1. ScAg₁₆B₁₅Se₃₂ (space group I4̄, #82): ML-r²SCAN shifted to the HSE06 gap ideal solar cell efficiency for a 0.5 μm thick absorber with direct absorption only 9.2 %
2. Ta₂Ba₄O₉ (space group P3̄m1, #164): ML-r²SCAN shifted to the HSE06 gap ideal solar cell efficiency for a 0.5 μm thick absorber with direct absorption only 0.0 %
3. zircon-type praseodymium chromate(V): ML-r²SCAN+U shifted to the HSE06 gap ideal solar cell efficiency for a 0.5 μm thick absorber with direct absorption only 7.4 %
4. AuAsTe (space group C2/c, #15): ML-r²SCAN+rVV10 shifted to the HSE06 gap ideal solar cell efficiency for a 0.5 μm thick absorber with direct absorption only 15.3 %
5. TeMo₃O₁₂ (space group P3, #143): ML-r²SCAN shifted to the HSE06 gap ideal solar cell efficiency for a 0.5 μm thick absorber with direct absorption only 0.8 %
6. AuGeNbO₅ (space group R3̄m, #166): ML-r²SCAN shifted to the HSE06 gap ideal solar cell efficiency for a 0.5 μm thick absorber with direct absorption only 8.4 %
7. Sc₃TeO₈ (space group P1, #1): ML-r²SCAN+U shifted to the HSE06 gap ideal solar cell efficiency for a 0.5 μm thick absorber with direct absorption only 8.0 %
8. In₂MgSeS₃ (space group I222, #23): ML-r²SCAN shifted to the HSE06 gap ideal solar cell efficiency for a 0.5 μm thick absorber with direct absorption only 10.7 %
9. La3O4At (space group P212121): ML-r²SCAN+rVV10 shifted to the HSE06 gap ideal solar cell efficiency for a 0.5 μm thick absorber with direct absorption only 0.0 %
10. RbFe3(SeO3)2F6 (space group P-3m1): ML-r²SCAN+U shifted to the HSE06 gap ideal solar cell efficiency for a 0.5 μm thick absorber with direct absorption only 0.2 %
11. dithallium tritelluride (space group Cmc2₁, #36): ML-r²SCAN+rVV10 shifted to the HSE06 gap ideal solar cell efficiency for a 0.5 μm thick absorber with direct absorption only 20.1 %
12. LaTlS₂ (space group R3̄m, #166): ML-r²SCAN+rVV10 shifted to the HSE06 gap ideal solar cell efficiency for a 0.5 μm thick absorber with direct absorption only 2.0 %
13. CsSbP₂S₆ (space group P2₁, #4): ML-r²SCAN+rVV10 shifted to the HSE06 gap ideal solar cell efficiency for a 0.5 μm thick absorber with direct absorption only 2.5 %
14. Al₂SiS₅ (space group Pnnm, #58): ML-r²SCAN shifted to the HSE06 gap ideal solar cell efficiency for a 0.5 μm thick absorber with direct absorption only 0.1 %
15. Sc₂Na₂SiS₆ (space group Cc, #9): ML-r²SCAN shifted to the HSE06 gap ideal solar cell efficiency for a 0.5 μm thick absorber with direct absorption only 1.4 %
16. CrGeP₄O₁₄ (space group P1, #1): ML-r²SCAN+U shifted to the HSE06 gap ideal solar cell efficiency for a 0.5 μm thick absorber with direct absorption only 24.2 %
17. YNaTe₂ (space group R3̄m, #166): ML-r²SCAN+rVV10 shifted to the HSE06 gap ideal solar cell efficiency for a 0.5 μm thick absorber with direct absorption only 2.2 %
18. Bi₂AlS₄I (space group P4/mmm, #123): ML-r²SCAN shifted to the HSE06 gap ideal solar cell efficiency for a 0.5 μm thick absorber with direct absorption only 15.4 %
19. Mn₅MgSe₆ (space group C2/m, #12): ML-r²SCAN shifted to the HSE06 gap ideal solar cell efficiency for a 0.5 μm thick absorber with direct absorption only 6.4 %
20. strontium uranate (space group P1̄, #2): ML-r²SCAN+rVV10 shifted to the HSE06 gap ideal solar cell efficiency for a 0.5 μm thick absorber with direct absorption only 0.2 %
21. Al₅Li₄P₁₅H₆O₅₀ (space group P4/mmm, #123): ML-r²SCAN shifted to the HSE06 gap ideal solar cell efficiency for a 0.5 μm thick absorber with direct absorption only 0.0 %
22. Mg₃Sr₂BaAs₃F₃ (space group P4/nmm, #129): ML-r²SCAN shifted to the HSE06 gap ideal solar cell efficiency for a 0.5 μm thick absorber with direct absorption only 10.7 %
23. Be₃ZnTe₄ (space group P4̄3m, #215): ML-r²SCAN+rVV10 shifted to the HSE06 gap ideal solar cell efficiency for a 0.5 μm thick absorber with direct absorption only 2.7 %
24. Pb₃O₆W (space group P2₁/m, #11): ML-r²SCAN+rVV10 shifted to the HSE06 gap ideal solar cell efficiency for a 0.5 μm thick absorber with direct absorption only 0.5 %